Estimated by a model fitted to DFT

Within ML-predicted HSE06, beryllium substituting for aluminum complexed with fluorine substituting for oxygen in α-Al2O3 (R-3c) is found to have a binding energy Eb for Be_Al• + F_O• → (Be_Al-F_O)•• (energy cost of separating the pair) of 0.06 eV.
Within ML-predicted HSE06, silicon substituting for arsenic complexed with tungsten substituting for boron in cubic BAs (remark: shallow levels aren't counted) is found to have a (+/2+) charge transition level below the CBM of 1.03 eV.
Bromine substituting for oxygen complexed with scandium substituting for hafnium in monoclinic HfO2 (P21/c) was studied in estimated HSE06, where its binding energy Eb for Br_O••• + Sc_Hf′ → (Br_O-Sc_Hf)•• (energy cost of separating the pair) equals 1.41 eV.
Aluminum substituting for silicon complexed with scandium substituting for carbon in 4H-SiC was studied in estimated HSE06, where its binding energy Eb for Al_Si′ + Sc_C• → (Al_Si-Sc_C)× (energy cost of separating the pair) equals 1.04 eV.
Within ML-predicted HSE06, chlorine substituting for oxygen complexed with tellurium substituting for oxygen in monoclinic ZrO2 (P21/c) is found to have a binding energy Eb for Cl_O• + Te_O•••••• → (Cl_O-Te_O)••••••• (energy cost of separating the pair) of -0.23 eV.
Within surrogate HSE06, bromine substituting for oxygen complexed with fluorine substituting for oxygen in A-La2O3 (remark: shallow levels aren't counted) is found to have a (0/2+) charge transition level above the VBM of 4.51 eV.
Within ML-HSE06, Ag_i diffusion in Ge (q=0) is found to have a migration barrier of 0.29 eV.
Within ML-HSE06, iron substituting for yttrium complexed with germanium substituting for yttrium in cubic Y2O3 (Ia-3) (remark: shallow levels aren't counted) is found to have a (4-/3-) charge transition level above the VBM of 5.53 eV.
W_i diffusion in ordered zinc-blende In0.5Ga0.5As (q=+2) was studied in ML-predicted r2SCAN, where its migration barrier equals 1.04 eV.
Within surrogate HSE06, phosphorus substituting for germanium complexed with an interstitial beryllium atom in hexagonal GeO2 is found to have a binding energy Eb for neutral defects (energy cost of separating the pair) of 1.59 eV.
W on In's site next to W on In's site in bixbyite In2O3 (Ia-3) was studied in ML-predicted HSE06, where its binding energy Eb for W_In••• + W_In••• → (W_In-W_In)•••••• (energy cost of separating the pair) equals -2.49 eV.
Phosphorus substituting for germanium complexed with an interstitial carbon atom in zinc-blende Si0.5Ge0.5 (an ordered alloy) was studied in ML-estimated HSE06 (remark: shallow levels aren't counted), where its (0/+) charge transition level above the VBM equals 0.44 eV.
Within estimated HSE06, a palladium substitutional complexed with an interstitial vanadium atom in Si is found to have a binding energy Eb for Pd_Si′ + vanadium_i• → (Pd_Si-vanadium_i)× (energy cost of separating the pair) of 1.47 eV.
Within surrogate HSE06, Re migration by the interstitial mechanism in CaF2 (Fm-3m) (fluorite-type, charge +1) is found to have a migration barrier of 1.94 eV.
Within ML-predicted HSE06, fluorine substituting for oxygen complexed with iron substituting for zirconium in ordered Hf0.5Zr0.5O2 (Pc) (an ordered alloy) (remark: shallow levels aren't counted) is found to have a (3-/-) charge transition level above the VBM of 5.21 eV.
Nitrogen substituting for phosphorus complexed with tin substituting for indium in InP was studied in ML-estimated HSE06, where its binding energy Eb for EF at the VBM (energy cost of separating the pair) equals -0.08 eV.
Within surrogate HSE06, yttrium substituting for silicon complexed with an interstitial sodium atom in low quartz (SiO2) is found to have a binding energy Eb for neutral defects (energy cost of separating the pair) of 6.87 eV.
Within estimated r2SCAN, Nb_i diffusion in rhombohedral YOF (q=+3) is found to have a migration barrier of 2.05 eV.
Mn on Al's site next to interstitial Fe in wurtzite AlN (P63mc) was studied in ML-estimated HSE06, where its binding energy Eb for EF at the VBM (energy cost of separating the pair) equals -1.39 eV.
Within ML-predicted HSE06, Se on As's site next to a vacancy of As in zinc-blende GaAs (F-43m) (remark: shallow levels aren't counted) is found to have a (0/2+) charge transition level above the VBM of 0.48 eV.
Pt_i diffusion in wurtzite BeO (q=+2) was studied in ML-estimated r2SCAN, where its migration barrier equals 1.53 eV.
Within ML-predicted HSE06, oxygen substituting for nitrogen complexed with an interstitial lithium atom in GaN (remark: shallow levels aren't counted) is found to have a (0/2+) charge transition level above the VBM of 3.09 eV.
A magnesium substitutional complexed with an interstitial iron atom in diamond (C) was studied in ML-estimated HSE06 (remark: shallow levels aren't counted), where its (+/2+) charge transition level above the VBM equals 0.57 eV.
Silver substituting for silicon complexed with a nitrogen vacancy defect in β-Si3N4 was studied in ML-HSE06, where its binding energy Eb for Ag_Si′′′ + Vac_N′ → (Ag_Si-Vac_N)′′′′ (energy cost of separating the pair) equals 0.48 eV.